{"formula": "C₁₂H₄₄F₆Sr₆O₄", "sg": "P1̄", "xc": "ML-r2SCAN+rVV10", "predicted bandgap [eV]": 5.66}